These calculated values have been blurred a little, so none is exact

approximate HSE06 run on alpha-Al2O3, carbon at an aluminum site next to substitutional yttrium on the aluminum sublattice (remark: the host may rearrange around C_Al–Y_Al(+3)) finished: location of ε(+3/+2) above the valence band edge = -0.03 eV
approximate HSE06 run on La2O3 [P-3m1], diffusing As interstitials with charge -1, hexagonal (remark: The lowest form's or the saddle's largest moves, in the smaller cell and then in HSE06, add up to over 0.8 Å, so HSE06's value is less sure) finished: migration barrier (within the (0 0 1) plane) = 0.59 eV
approximate HSE06 run on bixbyite In2O3, O_i defect as a nearest neighbour of the H interstitial finished: transition level below conduction band (+2/+1) = 2.25 eV
approximate HSE06 run on Hf0.5Zr0.5O2 in hafnia's polar orthorhombic form, with Hf and Zr in alternate (001) planes, nearest-neighbour configuration of an empty O lattice site and the C_O substitutional defect finished: complex binding energy for total charge -2 = 0.19 eV
approximate HSE06 run on silicon, gold atom occupying a silicon site paired with an In_Si substitution finished: binding energy (Fermi level at the valence band's top) = 1.82 eV
approximate HSE06 run on α-quartz SiO2, C at a site normally held by O and C at a site normally held by O on neighbouring sites finished: pair binding energy (C_O(0) + C_O(0) → C_O–C_O(0)) = 5.03 eV
approximate HSE06 run on ferroelectric orthorhombic HfO2, Y_Hf-Y_Hf complex (remark: the host may rearrange around Y_Hf–Y_Hf(+1)) finished: ε(+1/0) referenced to the valence band edge = 0.74 eV
approximate HSE06 run on 4H-SiC, complex of a vacancy on the Si site and an O interstitial (remark: v_Si–O_i(-2) can rearrange into a lower defect; v_Si–O_i can rearrange into a lower defect) finished: thermodynamic charge transition level (-1/-2) from the valence band = 2.68 eV
approximate r2SCAN run on bcc Ta, Co_Ta–V_Ta complex finished: diffusion barrier (in all three dimensions) = 1.92 eV
approximate HSE06 run on C-type Sc2O3, Al in place of one Sc atom finished: 0/-1 level, VBM-referenced = 5.92 eV
approximate HSE06 run on MgO [Fm-3m], N on O's site next to a vacancy of Mg (remark: N_O–v_Mg can rearrange into a lower defect) finished: ε(-1/-2) − E_V = 2.45 eV
approximate HSE06 run on cubic GaAs, vacancy left by a missing Ga atom paired with substitutional As on the Ga site at nearest-neighbour distance (remark: As_Ga–v_Ga can rearrange into a lower defect; v_Ga can rearrange into a lower defect) finished: binding energy of the -2 complex = 1.01 eV
approximate r2SCAN run on SnO2 [P42/mnm], mobile interstitial F, q = -1, rutile finished: hopping barrier for long-range diffusion (along [0 0 1]) = 0.29 eV
approximate HSE06 run on cubic diamond (C), Mg_C-Si_C pair finished: binding energy (attraction positive) for Mg_C(-1) + Si_C(0) → Mg_C–Si_C(-1) = -0.04 eV
approximate HSE06 run on zinc-blende ZnS, W_i, q = 0 (remark: The program warned of excitonic_instability at the lowest form or on the highest hop, so an electronic state may not be the lowest; At the highest saddle the closed shell isn't the lowest electronic state; If the spin changes on the way, to 4 unpaired electrons, the barrier in r2SCAN could be as low as 0.61 eV; If the spin changes on the way, to 4 unpaired electrons, the barrier in HSE06 could be as low as 0.64 eV; If the spin changes on the way, to 2 unpaired electrons, the barrier in r2SCAN in the smaller cell could be as low as 0.98 eV) finished: long-range migration barrier (in all three dimensions) = 1.43 eV
approximate HSE06 run on orthorhombic Si2N2O, C_N substitution next to O substituting for N finished: reaction energy gain for C_N(-1) + O_N(-1) → C_N–O_N(-2) = -0.26 eV